A machine-learned model estimated all of the following values to approximate the stated functional; they are not calculations or measurements. Some random noise has been added.

The binding energy of the complex (neutral defects, isolated defects minus complex) for the F-Pd pair (F_i–Pd_i) in alpha-quartz SiO2 (P3221, No. 154), according to ML-DFT-HSE06, is about 5.09 eV.
With ML-DFT-HSE06, the pair binding energy for neutral pair from neutral constituents (energy released on pairing) for the nitrogen–manganese complex (N_O–Mn_i) in rutile (titania) is about 2.8 eV.
The ML-DFT-HSE06 association energy (neutral defects, energy released on pairing) for a defect pair of a Cr-for-Ga substitution and Ag in an interstitial position in CuAu-I ordered InGaAs2 (No. 115, atomically ordered alloy) is 0.5 eV.
For the complex binding energy (neutral defects, positive = bound) for the Bi–C complex (Bi_O–C_O) in beta-Ga₂O₃, the ML-DFT-HSE06 value is about 1.3 eV.
In ML-DFT-HSE06, the Eb for neutral defects (energy released on pairing) associated with Cu on Al's site next to interstitial Ta in theta-Al2O3 (C2/m) is about 7.16 eV.
Density functional theory with ML-DFT-HSE06 puts the binding energy (energy cost of separating the pair) for neutral defects for the vacancy–silicon complex (V_{O}–Si_{O}) in cuprous oxide (No. 224) at about 1.40 eV.
The binding energy Eb (neutral defects, isolated defects minus complex) obtained with ML-DFT-HSE06 for the tellurium–silver complex (Te_S–Ag_Zn) in zincblende SZn (F-43m, No. 216) is 0.81 eV.
Evaluating the binding energy (positive if they attract) (between neutral defects) for a phosphorus–indium defect pair (PO–InTi) in anatase (TiO₂) with ML-DFT-HSE06 gives 1.8 eV.
